Machine-learning estimates, not calculations

According to ML-estimated r2SCAN+rVV10, tetragonal YPO4(110) grown on zircon-type HfSiO4(110) has a work of separation of 1.28 J/m².
According to ML-estimated r2SCAN+rVV10, I4/mcm W5Si3(100) on Pm-3m MgPd(100) has a work of separation of 2.91 J/m².
At the ML-estimated r2SCAN+rVV10 level, α-V3S(100) grown on cubic KCl(110) (remark: this method failed a lab check: work of separation) shows a work of separation of 0.68 J/m².
According to ML-estimated r2SCAN+rVV10, trigonal Hf2N2S(0001) grown on orthorhombic PtO2(100) has a work of separation of 2.77 J/m².
According to ML-estimated r2SCAN+rVV10, the Mg(0001)–Ta-terminated tungsten carbide-structured TaN(10−12) interface (remark: this method has passed no lab check, and failed one on pairs that react) has a work of separation of 2.43 J/m².
According to ML-estimated r2SCAN+rVV10, hexagonal WC(10-11) grown on bcc Na(111) has a work of separation of 1.3 J/m².
At the ML-estimated r2SCAN+rVV10 level, fcc Cu(100) grown on hexagonal NbAu2(11-20) shows a work of separation of 3.7 J/m².
According to ML-estimated r2SCAN+rVV10, hexagonal Sc5Ge3(0001) grown on tetragonal NbAs(103) has a work of separation of 2.26 J/m².
According to ML-estimated r2SCAN+rVV10, cubic SrCl2(110) grown on orthorhombic Si2CN4(100) has a work of separation of 0.81 J/m².
According to ML-estimated r2SCAN+rVV10, Pm-3m ZrIr3(110) on P4/mmm TiAl(101) has a work of separation of 5.27 J/m².
According to ML-estimated r2SCAN+rVV10, C15 ScNi2(111) grown on trigonal MgO2H2(0001) (remark: this method failed a lab check: work of separation) has a work of separation of 1.35 J/m².
According to ML-estimated r2SCAN+rVV10, cubic CoGa(110) grown on rhombohedral BaGeF6(11-20) (remark: this method failed a lab check: work of separation) has a work of separation of 0.4 J/m².
At the ML-estimated r2SCAN+rVV10 level, Fd-3m LiGa(100) on R-3m KLaO2(0001) (remark: this method failed a lab check: work of separation) shows a work of separation of 0.37 J/m².
At the ML-estimated r2SCAN+rVV10 level, rhombohedral BiI3(0001) grown on GaSe(0001) (P6_3/mmc) shows a work of separation of 0.2 J/m².
According to ML-estimated r2SCAN+rVV10, hexagonal K3Sb(10-10) grown on rhombohedral Sb2TeSe2(0001) has a work of separation of 0.33 J/m².
According to ML-estimated r2SCAN+rVV10, monoclinic Nb2Se(100) grown on cubic ZrN(100) has a work of separation of 2 J/m².